Rough figures, taken from calculations and perturbed at random

Q: What does approximate HSE06 give for C on O's site next to Ti on Hf's site in HfO2 (Pca21) (remark: the host may rearrange around C_O–Ti_Hf(+4); the host may rearrange around C_O(+4))?
A: The binding energy (positive if they attract) (C_O(+4) + Ti_Hf(0) → C_O–Ti_Hf(+4)) is 1.01 eV.